formula; space group; system; functional; result
La3Ir2Ga9; Immm; (100) surface; ML-RPBE; ΔE_H (RPBE) -0.44 eV
TiCrTa2(10-10); P63/mmc; -; ML-r²SCAN; E_ads(H) from r2SCAN -1.15 eV
Zr3Pt8Al(0001); R3m; -; an ML model of the study of adsorption in HSE06+D4 (starting from r2SCAN's structures); HSE06-D4 adsorption energy of CO -1.54 eV
HfNbO4(11-1); P21/c; -; ML-RPBE; ΔE_N (RPBE) -0.48 eV
SrMg2Sc5Al8Ga; Imm2; (010) surface; ML-BEEF-vdW, on RPBE's structures; BEEF-vdW adsorption energy of OH -1.92 eV
Cs2PbSi(116); P-42c; -; an ML model of the study of adsorption in HSE06+D4 (starting from r2SCAN's structures); HSE06-D4 adsorption energy of OH -0.90 eV
TiAu3B4(001); Pmm2; -; ML-RPBE; ΔE_H (RPBE) 0.01 eV
NiMg6Au17(101); Immm; -; ML-RPBE; E_ads of OOH (RPBE) 3.29 eV
Ge(PO4)(OH); P21/c; (10-1) surface plane; ML-RPBE; ΔE_H (RPBE) 0.45 eV
BaLaNiPd; Pmmn; (100) surface; an ML model of the study of adsorption in HSE06 (starting from r2SCAN's structures); CO adsorption energy (HSE06) -1.77 eV
HfZnAl(10-14); P63/mmc; -; ML-RPBE; E_ads of CO (RPBE) -1.76 eV
AlTa2N3(001); Immm; -; ML-r²SCAN; r2SCAN Ead(CO) -1.30 eV
Rh3ZnAl2; P-3m1; (01-12) surface; an ML model of the study of adsorption in HSE06 (starting from r2SCAN's structures); Ead of H using HSE06 -0.56 eV
Ti2FeSi2(20-1); C2/m; -; ML-r²SCAN; r2SCAN Ead(OH) -1.44 eV
NpTi14MnN18(112); Pmmm; -; ML-r²SCAN; E_ads(O) from r2SCAN -0.86 eV
Zr3MoC4(211); Pm-3m; -; ML-r²SCAN; E_ads(O) from r2SCAN -1.70 eV